Properties predicted by machine learning for possibly hypothetical materials (not simulated directly):

| crystal | space group | theory | remark | result |
|---|---|---|---|---|
| TlAl<sub>3</sub>As<sub>4</sub> | I-42m, tetragonal | ML-r2SCAN+rVV10 | - | E<sub>form</sub> -0.42 eV per atom |
| amorphous As<sub>4</sub>Ge<sub>12</sub>Te<sub>84</sub> | - | ML-r2SCAN+rVV10 | a learned potential made the glass | Young's modulus E 19.0 GPa |